Within ML-r²SCAN+rVV10, amorphous Ti74Ta17Zn9 oxide (remark: a learned potential made the glass) is found to have a Young's modulus of 114 GPa.
amorphous Al63B20C17 oxide was studied in ML-r²SCAN+rVV10 (remark: a learned potential made the glass), where its Young's modulus equals 111 GPa.
Within ML-r²SCAN+rVV10, amorphous Si70Co30 oxide (remark: a learned potential made the glass) is found to have a Young's modulus of 63 GPa.
Within ML-r²SCAN+rVV10, amorphous Y54Zr28Hf18 oxide (remark: a learned potential made the glass) is found to have a Young's modulus of 127 GPa.
amorphous Si–Ca–O–N (26.2 at.% Si, 13.5 at.% Ca, 49.5 at.% O and 10.9 at.% N) was studied in ML-r²SCAN+rVV10 (remark: a learned potential made the glass), where its Young's modulus equals 86 GPa.
amorphous Si17Ti16.3O66.7 was studied in ML-r²SCAN+rVV10 (remark: a learned potential made the glass), where its Young's modulus equals 72 GPa.
amorphous Zn16.8B12.6Si7.1In5.5O58.1 was studied in ML-r²SCAN+rVV10 (remark: a learned potential made the glass), where its Young's modulus equals 76 GPa.
amorphous Sn18.1Zr9.6Al5.1Si1.4O65.8 was studied in ML-r²SCAN+rVV10 (remark: a learned potential made the glass), where its Young's modulus equals 131 GPa.